Task: estimate the ML-r2SCAN+rVV10 with HSE06 band edges result for hexagonal Pm(0001) deposited on cubic HfO₂(110) (remark: this method failed a lab check; 4f levels left out).
Answer: Schottky barrier to the conduction band 0.89 eV

Q: What does ML-r2SCAN+rVV10 with HSE06 band edges give for fcc Cu(110) deposited on cubic K₂SiF₆(111) (remark: this method failed a lab check)?
A: The Schottky barrier to the conduction band is 3.97 eV.

Q: What does ML-r2SCAN+rVV10 with HSE06 band edges give for D022 NbGa₃(001) deposited on cubic BaF₂(111), fit 3 (remark: this method failed a lab check)?
A: The Schottky barrier to the conduction band is 2.61 eV.

Task: estimate the ML-r2SCAN+rVV10 with HSE06 band edges result for oP₁₀-CrB₄(101) deposited on tetragonal AgGaS₂(110) (remark: this method failed a lab check).
Answer: Schottky barrier to the conduction band 0.56 eV

Q: What does ML-r2SCAN+rVV10 with HSE06 band edges give for hexagonal Ru(0001) deposited on α-ZnAl₂S₄(110) (remark: this method failed a lab check)?
A: The Schottky barrier to the conduction band is 1.05 eV.

Q: What does ML-r2SCAN+rVV10 with HSE06 band edges give for hexagonal LaCu₂(0001) deposited on orthorhombic GeS₂(010) (remark: this method failed a lab check)?
A: The Schottky barrier to the conduction band is 1.21 eV.

Task: estimate the ML-r2SCAN+rVV10 with HSE06 band edges result for P42/n Nb3Si(110) on P-3m1 La2O3(0001) (remark: this method failed a lab check).
Answer: Schottky barrier to the conduction band 1.34 eV

Task: estimate the ML-r2SCAN+rVV10 with HSE06 band edges result for tetragonal FePt(001) deposited on orthorhombic BaTiO₃(100) (remark: this method failed a lab check).
Answer: Schottky barrier to the conduction band 0.38 eV